Estimates, from a fitted model

For each compound: ML-estimated ion-clamped dielectric constant; ML-estimated formation enthalpy [eV/atom]; ML-estimated energy gap [electron volts]
AgAsI7In: 6.2 -0.34 2.0
Br3K2Rb: 2.33 -2.03 7.0
MgP2Sn: 7.9 -0.42 1.9
palladium monochloride: 6.9 -0.47 1.5
Gd2Ti3CuO10: 5.1 -3.20 2.6
Si0.3Ga0.7: 20.1 -0.02 0.78
BaCu3Sn4O12: 4.57 -1.79 2.2
C0.98Ge0.02: 5.8 0.04 5.0
Na2O20P6PtYb2: 2.68 -2.66 3.1
Mn0.8Sb0.2Te: 13.5 -0.42 0.9
sodium permanganate: 4.17 -1.36 2.0
CaNi3O12Ti4: 5.6 -2.71 2.2
GeLiNbS5: 7.1 -0.91 1.7
Sr3N0.92O0.06Sb0.8Ru0.2: 8.2 -1.01 0.9
Pb0.88Sn0.12Se: 24.8 -0.49 0.09
EuS3Y: 7.1 -2.29 1.6